Machine-learning estimates, not calculations

[surrogate hybrid DFT (HSE06)] cubic boron arsenide [F-43m, cubic], hydrogen–iron defect pair (H_{i}–Fe_{B}) (remark: shallow levels aren't counted): (-2/-1) double acceptor level above the valence band = 1.64 eV
[ML-estimated hybrid DFT (HSE06)] ZrSiO4 [I41/amd], vacancy of O next to interstitial Cr (remark: shallow levels aren't counted): (+1/+2) double donor level above the valence band = 3.37 eV
[estimated hybrid DFT (HSE06)] HZO (HfZrO4) [Pc, monoclinic], nitrogen–tungsten defect pair (N_{i}–W_{Zr}), ordered alloy (remark: shallow levels aren't counted): (-5/-4) transition level above the valence band = 5.5 eV
[ML-estimated hybrid DFT (HSE06)] zinc-blende InP [F-43m], Ag on In's site next to Mg on In's site (remark: shallow levels aren't counted): (-1/0) acceptor level above the valence band = 0.12 eV
[estimated hybrid DFT (HSE06)] diamond cubic silicon [Fd-3m, cubic], palladium–germanium defect pair (Pd_{Si}–Ge_{Si}) (remark: shallow levels aren't counted): (+1/+2) double donor level above the valence band = 0.02 eV
[ML-hybrid DFT (HSE06)] β-gallium(III) oxide [C2/m, monoclinic], sulfur–arsenic defect pair (S_{O}–As_{Ga}) (remark: shallow levels aren't counted): (+2/+4) transition level above the valence band = 0.93 eV
[ML-predicted hybrid DFT (HSE06)] rutile TiO2 [P42/mnm], Ga on Ti's site next to I on O's site (remark: shallow levels aren't counted): (+2/+4) transition level above the valence band = 0.46 eV
[surrogate hybrid DFT (HSE06)] wurtzite GaN [P63mc], interstitial Cl next to interstitial Li (remark: shallow levels aren't counted): (+1/+2) double donor level above the valence band = 1.92 eV
[ML-hybrid DFT (HSE06)] cubic yttria [Ia-3, cubic], lanthanum–iron defect pair (La_{Y}–Fe_{Y}) (remark: shallow levels aren't counted): (-1/0) acceptor level above the valence band = 3.1 eV
[estimated hybrid DFT (HSE06)] 3C-gallium phosphide, hydrogen–calcium defect pair (H_{i}–Ca_{Ga}) (remark: shallow levels aren't counted): (-2/0) transition level above the valence band = 1.89 eV
[ML-estimated hybrid DFT (HSE06)] disilicon dinitride oxide (Si2N2O) [Cmc21, orthorhombic], calcium–carbon defect pair (Ca_{Si}–C_{N}) (remark: shallow levels aren't counted): (+1/+2) double donor level above the valence band = 0.84 eV
[ML-estimated hybrid DFT (HSE06)] 3C-silicon carbide [F-43m, cubic], sulfur–silver defect pair (S_{C}–Ag_{Si}) (remark: shallow levels aren't counted): (-1/0) acceptor level above the valence band = 1.4 eV
[estimated hybrid DFT (HSE06)] cubic diamond (carbon), magnesium–gold defect pair (Mg_{C}–Au_{C}) (remark: shallow levels aren't counted): (0/+1) donor level above the valence band = 0.92 eV
[estimated hybrid DFT (HSE06)] hexagonal lanthana [P-3m1, trigonal], oxygen–sodium defect pair (O_{i}–Na_{i}) (remark: shallow levels aren't counted): (-1/+1) transition level above the valence band = 2 eV
[ML-estimated hybrid DFT (HSE06)] β-silicon nitride, selenium–oxygen defect pair (Se_{N}–O_{N}) (remark: shallow levels aren't counted): (0/+2) transition level above the valence band = 3.09 eV
[surrogate hybrid DFT (HSE06)] 2H-WSe2 [P63/mmc], Cd on W's site next to Ta on W's site (remark: shallow levels aren't counted): (-2/-1) double acceptor level above the valence band = 0.84 eV
[surrogate hybrid DFT (HSE06)] alpha-aluminum oxide, titanium–lithium defect pair (Ti_{Al}–Li_{Al}) (remark: shallow levels aren't counted): (-3/-2) triple acceptor level above the valence band = 7.37 eV
[ML-hybrid DFT (HSE06)] zinc-blende SiGe [F-43m, cubic], hydrogen–bismuth defect pair (H_{Si}–Bi_{Si}), ordered alloy (remark: shallow levels aren't counted): (-2/-1) double acceptor level above the valence band = 0.61 eV
[estimated hybrid DFT (HSE06)] monoclinic hafnia, hydrogen–cobalt defect pair (H_{i}–Co_{i}) (remark: shallow levels aren't counted): (+2/+3) triple donor level above the valence band = 2.45 eV
[ML-hybrid DFT (HSE06)] rutile GeO2 [P42/mnm], As on Ge's site next to interstitial Mn (remark: shallow levels aren't counted): (+4/+5) transition level above the valence band = 0.13 eV
[ML-hybrid DFT (HSE06)] antiferrodistortive STO, lithium–calcium defect pair (Li_{Ti}–Ca_{Sr}) (remark: shallow levels aren't counted): (-1/0) acceptor level above the valence band = 0.44 eV
[ML-predicted hybrid DFT (HSE06)] rhombohedral LAO, interstitial vanadium atom next to a lanthanum vacancy (remark: shallow levels aren't counted): (0/+1) donor level above the valence band = 1.86 eV
[ML-predicted hybrid DFT (HSE06)] zinc-blende gallium antimonide, vacancy–potassium defect pair (V_{Ga}–K_{Ga}) (remark: shallow levels aren't counted): (-2/-1) double acceptor level above the valence band = 0.54 eV
[ML-hybrid DFT (HSE06)] zinc-blende aluminum arsenide, potassium–sulfur defect pair (K_{i}–S_{As}) (remark: shallow levels aren't counted): (0/+2) transition level above the valence band = 1.83 eV
[estimated hybrid DFT (HSE06)] CuAu-I ordered InGaAs2 [P-4m2], Sb on Ga's site next to Si on Ga's site, an ordered alloy (remark: shallow levels aren't counted): (+1/+3) transition level above the valence band = 0.57 eV
[ML-hybrid DFT (HSE06)] wurtzite ZnO [P63mc], La on Zn's site next to interstitial N (remark: shallow levels aren't counted): (0/+1) donor level above the valence band = 1.09 eV
[surrogate hybrid DFT (HSE06)] cubic Sc2O3 [Ia-3], As on O's site next to N on O's site (remark: shallow levels aren't counted): (+4/+6) transition level above the valence band = 0.75 eV
[surrogate hybrid DFT (HSE06)] bixbyite indium(III) oxide [Ia-3, cubic], oxygen–calcium defect pair (O_{i}–Ca_{In}) (remark: shallow levels aren't counted): (+1/+2) double donor level above the valence band = 0.18 eV
[estimated hybrid DFT (HSE06)] 2H-MoS2 [P63/mmc], Al on Mo's site next to Al on Mo's site (remark: shallow levels aren't counted): (-2/-1) double acceptor level above the valence band = 0.28 eV
[surrogate hybrid DFT (HSE06)] indium gallium zinc oxide (InGaZnO4) [P2/m], K dopant on a Zn site complexed with a La dopant on an In site, ordered arrangement of the alloy atoms (remark: shallow levels aren't counted): (+1/+2) double donor level above the valence band = 0.06 eV
[surrogate hybrid DFT (HSE06)] diamond-cubic germanium [Fd-3m, cubic], lithium–phosphorus defect pair (Li_{i}–P_{Ge}) (remark: shallow levels aren't counted): (0/+2) transition level above the valence band = 0.55 eV
[estimated hybrid DFT (HSE06)] wurtzite aluminum nitride, oxygen–selenium defect pair (O_{i}–Se_{N}) (remark: shallow levels aren't counted): (-1/+1) transition level above the valence band = 2.6 eV